Estimates, from a fitted model

For each compound: ML-estimated static dielectric constant; ML-estimated Debye temperature [K]; ML-estimated atomic volume [Å³]
monoclinic As6F2PtSe10 (P2_1, monoclinic) = 21.3, 180, 24.3
RbMg2V3O10 = 8.9, 420, 14.10
Gd3W2Li3O12 = 19.5, 400, 11.90
RuO0.1Se1.9 = 19.6, 400, 17.10
Cs2Re3H3Al3Se4O6 = 6.9, 200, 20.7
La0.24Y1.76O3 = 13.3, 470, 15.26
La3Si2BrO8 = 12.9, 400, 14.91
Cu2.91Cd0.09Mo2O9 = 8.8, 320, 13.73